According to ML-r2SCAN, a (2 1 0) slab of Fr4OS (space group No. 123) has a surface energy of 0.2 J m-2.

According to ML-r2SCAN+rVV10, the (112) surface of BaAu2Zn2 (space group P4/nmm) has a surface energy of 0.9 J m-2.

At the ML-r2SCAN+rVV10 level, the (0001) surface of CsAu3S2 (space group P-3m1) shows a surface energy of 0.3 J m-2.

According to ML-r2SCAN+rVV10, the (10-14) surface of Sc2GeTe (space group R-3m) has a surface energy of 0.8 J m-2.

According to ML-r2SCAN, a (1 1 -3) slab of YAg3PdO4 (space group No. 15) has a surface energy of 1.0 J m-2.

At the ML-r2SCAN level, a (1 0 0) slab of Na2Cu2ZrS4 (space group No. 12) shows a surface energy of 0.4 J m-2.

At the ML-r2SCAN+rVV10 level, a (3 1 0) slab of C2H8I3NSn (space group No. 33) shows a surface energy of 0.1 J m-2.

At the ML-r2SCAN level, a (0 0 1) slab of LaReBN (space group No. 129) shows a surface energy of 1.0 J m-2.

According to ML-r2SCAN, a (4 0 -1) slab of BaCa5O6 (space group No. 12) has a surface energy of 0.6 J m-2.

At the ML-r2SCAN level, a (01-18) slab of CaYHf8C3N7 (space group No. 160) shows a surface energy of 1.5 J m-2.

At the ML-r2SCAN+rVV10 level, a (1 0 0) slab of La3RhAu (space group No. 55) shows a surface energy of 0.9 J m-2.

According to ML-r2SCAN+D4, a (0001) slab of ZrBr (space group No. 166) has a surface energy of 0.1 J m-2.

According to ML-r2SCAN+rVV10, a (1 1 -1) slab of BaSn7Ti12O32 (space group No. 8) has a surface energy of 0.7 J m-2.

According to ML-r2SCAN, a (0001) slab of Ti3N (space group No. 166) has a surface energy of 2.3 J m-2.

According to ML-r2SCAN, a (0 0 1) slab of CdRhBr5 (space group No. 15) has a surface energy of 0.1 J m-2.

According to ML-r2SCAN, a (1 0 0) slab of Y2IrSb (space group No. 2) has a surface energy of 0.8 J m-2.